Predictions of a model fitted to DFT for materials that may not exist (not simulated directly).

Calculations on Cs3Y2AcTe3S3 in C2/m with ML-r2SCAN meta-GGA yield a predicted bandgap of 1.9 eV.
Calculations on non-crystalline Mg28Se72 (at.%) with ML-r2SCAN+rVV10 (remark: a learned potential made the glass) yield a Young's modulus of elasticity of 27 GPa.
With ML-r2SCAN meta-GGA, we obtain for a neutral V_{Sc} center in CuScSe2 in P2/m, No. 10 (Sc-rich chemical potentials) a ΔEf of 5.7 eV.
With an ML model of a dielectric-dependent hybrid+SOC, we obtain for AgTaO3/BaZr0.5Sn0.5O3 on LaAlO3(001) (remark: this method failed a lab check) a VBO (AgTaO3 relative to BaZr0.5Sn0.5O3) of 1.2 eV.
Calculations on a (311) slab of BaY2Te4 in Cm, No. 8 with ML-r2SCAN+rVV10 yield a surface energy σ of 0.6 J m⁻².
Calculations on Ag2ScSbO5 in I4/mmm, No. 139 with ML-r2SCAN meta-GGA yield a directionally averaged lattice thermal conductivity κl at room temperature for a monoisotopic composition (Peierls–Boltzmann equation, r2SCAN) of 2.0 W/m·K.
With ML-r2SCAN meta-GGA, we obtain for a-SiO2/(V,Hg)Ox/a-HfO2 (V:Hg = 75:25 in the interlayer) (remark: a learned potential made the glass; this method failed a lab check; the HfO2 is largely crystalline) a ΔVth of -0.45 V.
With ML-r2SCAN+rVV10, we obtain for non-crystalline Si0.65Al0.3B0.05O0.406N0.946 (remark: a learned potential made the glass) a Young's modulus of elasticity of 204 GPa.
Calculations on a Zr_{Y} center in BaYCuTe3 in Cmcm, No. 63 with ML-r2SCAN+rVV10 with HSE06 band edges (remark: further charges may be stable) yield a (+1/0) thermodynamic transition level above the valence band edge of 0.8 eV.
Calculations on the GaP0.1875As0.8125/In0.0625Al0.9375As0.3125P0.6875 heterojunction, strained to GaAs (110) with ML-HSE06+SOC (remark: this method failed a lab check) yield a CBO (In0.0625Al0.9375As0.3125P0.6875 relative to GaAs0.8125P0.1875) of -0.1 eV.
With ML-r2SCAN+rVV10, we obtain for ZrGe(110)/TeO2(100), coincidence cell 3 (remark: this method failed a lab check) a W_sep of 2.4 J m⁻².
Calculations on VIn on top of amorphous HfO2 with ML-r2SCAN meta-GGA (remark: a learned potential made the glass) yield an unrelaxed work of separation of 0.8 J m⁻².
Calculations on a neutral Bi vacancy in CBi2 in P2 (Bi-rich) with ML-r2SCAN meta-GGA yield a ΔEf of 1.1 eV.
Calculations on the Cd0.75Zn0.25Se/AlSb0.5625As0.4375 heterojunction, strained to GaSb (001) with ML-HSE06+SOC (remark: this method failed a lab check) yield a VBO (Zn0.25Cd0.75Se relative to AlAs0.4375Sb0.5625) of -0.9 eV.
With an ML model of a learned potential, we obtain for amorphous Si90Mg10 oxynitride with 15% N a density of 2.4 g/cm³.
With ML-HSE06 hybrid DFT, we obtain for Li2Ga2HfO6 in R-3c, No. 167 an electronic part of the relative permittivity (εel) of 3.5.
Calculations on a Cl_{S} center in CuSCN in R3m, No. 160 with ML-HSE06 hybrid DFT (remark: further charges may be stable) yield a (0/-1) thermodynamic transition level above the valence band edge of 0.9 eV.
Calculations on C11H12O5Cl2 in P1, No. 1 with ML-r2SCAN+rVV10 yield an effective mass of a hole (m*h) of 9 m0.
With ML-r2SCAN meta-GGA, we obtain for Zn3Y on top of amorphous Al2O3 (remark: a learned potential made the glass) an unrelaxed work of separation of 2.0 J m⁻².
Calculations on Se on Na's site in NaInSe2 in I-42d with ML-r2SCAN+rVV10 with HSE06 band edges (remark: further charges may be stable) yield a (+1/0) thermodynamic transition level above the valence band edge of 0.9 eV.
Calculations on CaScB3O7 in Cmme, No. 67 with ML-HSE06 hybrid DFT yield a predicted bandgap of 6.1 eV.
Calculations on W3Fe on top of amorphous Al2O3 with ML-r2SCAN meta-GGA (remark: a learned potential made the glass) yield an unrelaxed work of separation of 2.5 J m⁻².
Calculations on the 1L-ZrNCl/Ir(111) interface with ML-r2SCAN+rVV10 yield an unrelaxed work of separation W_sep of 0.4 J m⁻².
Calculations on Ga/La site exchange in La6GaSn2 in Amm2, No. 38 (charge: 0) with ML-r2SCAN meta-GGA yield a swap energy ΔE_swap for two nearby atoms of 1.9 eV.